Regarding Ce₄IrCdCa₂, its ML-estimated Debye temperature Θ_D is 135 kelvins.
Ga₁₇La₂ -> ML-estimated melting point: 860 K